Compound & Space group & System & Method & Remark & Result \\
\hline
SrZnOS & Pbca & temperature: 300 & ML-r²SCAN & - & Tr(κL)/3 of the isotopically pure material at room temperature (BTE, r2SCAN functional) 3.14 W m⁻¹ K⁻¹ \\
a-SiO2/molybdenum oxide/a-HfO2 heterostructure with an interlayer cation sheet density of 3.6×10¹⁴ cm⁻² & - & - & ML-r²SCAN & a learned potential made the glass; this method failed a lab check; the HfO2 is largely crystalline & Vt shift -0.245 V \\
Ir3Zr/amorphous HfSiO4 interface & - & - & ML-r²SCAN & a learned potential made the glass & unrelaxed work of adhesion 1.77 J/m² \\
Al8Cu8Ni3Pt21 & Cmcm, orthorhombic & - & ML-r²SCAN & - & plasma energy 3.39 eV \\